Machine-learning estimates, not calculations

Formula, System, Functional, Result
low quartz (SiO2), C substituting for Si and Ag substituting for Si side by side, ML-estimated HSE06, charge-neutral pair binding energy 1.52 eV
germanium, Zn at a site normally held by Ge and the Al_Ge substitutional defect on neighbouring sites, estimated HSE06, "energy lowering upon pairing, Al_Ge(-1) + Zn_Ge(-2) + 2 h⁺ → Al_Ge–Zn_Ge(-1) -0.13 eV"